Machine-learning estimates, not calculations

* V2AlC(0001) (P63/mmc)/Mo5Si3(100) (I4/mcm): ML-r²SCAN+rVV10 work of separation 5.06 J/m²
* Pt2Si(101) (I4/mmm)/Hf2Si(211) (I4/mcm): ML-r²SCAN+rVV10 work of separation 3.52 J/m²
* WSi2(001) (I4/mmm)/BaSiF6(10-10) (R-3m): ML-r²SCAN+rVV10 (remark: this method failed a lab check: work of separation) work of separation 0.37 J/m²
* FePd(101) (P4/mmm)/YGe(010) (Cmcm): ML-r²SCAN+rVV10 work of separation 2.77 J/m²